Estimates for ideal, clean interfaces

surrogate r²SCAN+rVV10 run on Pm-3m BaNbO3(100) on F-43m TiPtGe(110) (remark: this method failed a lab check: work of separation) finished: separation work = 2.11 J/m^2
surrogate r²SCAN+rVV10 run on P4/nmm Ta2Se(001) on P-3m1 Pr2O2S(0001) (remark: this method failed a lab check: work of separation) finished: separation work = 0.5 J/m^2
surrogate r²SCAN+rVV10 run on ZnSnP2 (110)/ScN (100) junction finished: separation work = 0.69 J/m^2
surrogate r²SCAN+rVV10 run on ZrSi2 (010)/GdNbO4 (010) junction (remark: this method failed a lab check: work of separation) finished: separation work = 1.99 J/m^2
surrogate r²SCAN+rVV10 run on Pd2Ge (10-10)/HfGe2 (010) junction finished: separation work = 2.85 J/m^2
surrogate r²SCAN+rVV10 run on P63/mmc Pr(0001) on P63/mmc Cr2AlC(0001) finished: separation work = 3.28 J/m^2
surrogate r²SCAN+rVV10 run on Fm-3m Ag(110) on Pm-3n V3Ge(110) finished: separation work = 3.04 J/m^2
surrogate r²SCAN+rVV10 run on Rh (111)/Mo2N (100) (anti-anatase structure) (remark: this method has passed no lab check, and failed one on pairs that react) finished: ideal work of separation (W_sep) = 4.19 J/m^2
surrogate r²SCAN+rVV10 run on Zr5Te4 (100)/LaGaO3 (001) junction (remark: this method failed a lab check: work of separation) finished: separation work = 1.08 J/m^2
surrogate r²SCAN+rVV10 run on R-3m PtCoO2(0001) on I4/mmm HfH2(112) finished: separation work = 4.89 J/m^2
surrogate r²SCAN+rVV10 run on P-421c Pd4S(110) on P63/mmc Ho(10-10) finished: separation work = 4.35 J/m^2
surrogate r²SCAN+rVV10 run on Cu (100)/V2AlC (0001) junction finished: separation work = 4.45 J/m^2
surrogate r²SCAN+rVV10 run on Sr (111)/GeO2 (110) (rutile structure) (remark: this method failed a lab check: a work of adhesion's change between two substrates) finished: ideal work of separation (W_sep) = 2.36 J/m^2
surrogate r²SCAN+rVV10 run on Fm-3m LaH2(110) on I-42d ZnSnP2(110) (remark: this method failed a lab check: work of separation) finished: separation work = 2.06 J/m^2
surrogate r²SCAN+rVV10 run on Sn (100)/YPO4 (110) junction (remark: this method failed a lab check: work of separation) finished: separation work = 0.36 J/m^2
surrogate r²SCAN+rVV10 run on P42/m PdS(110) on R-3m NaScO2(10-14) finished: separation work = 0.51 J/m^2
surrogate r²SCAN+rVV10 run on Sr4P2O (101)/CaMg2Bi2 (10-11) junction finished: separation work = 1.25 J/m^2
surrogate r²SCAN+rVV10 run on ErMg (111)/TiIr3 (100) junction finished: separation work = 4.31 J/m^2
surrogate r²SCAN+rVV10 run on SrSn (010)/In2Ge2O7 (010) junction (remark: this method failed a lab check: work of separation) finished: separation work = 1.89 J/m^2
surrogate r²SCAN+rVV10 run on Ta (110)/Ta5B6 (010) junction finished: separation work = 6.3 J/m^2
surrogate r²SCAN+rVV10 run on ThNi2 (10-10)/Ti2O3 (11-20) junction finished: separation work = 2.37 J/m^2
surrogate r²SCAN+rVV10 run on TmMg (100)/HfSe2 (0001) junction (remark: this method failed a lab check: work of separation) finished: separation work = 1.84 J/m^2
surrogate r²SCAN+rVV10 run on Al (001)/MoO2 (100) (tugarinovite structure) (remark: this method has passed no lab check, and failed one on pairs that react) finished: ideal work of separation (W_sep) = 2.2 J/m^2
surrogate r²SCAN+rVV10 run on Ag (111)/Ti2GaN (0001) junction finished: separation work = 3.68 J/m^2